Q: What does an ML model of the study of adsorption in HSE06+D4 (starting from r2SCAN's structures) give for the Pr4Pd15Pt5(201) surface (P4/mbm, #127)?
A: The energy of adsorption of hydrogen from D4-corrected HSE06 is -1.00 eV.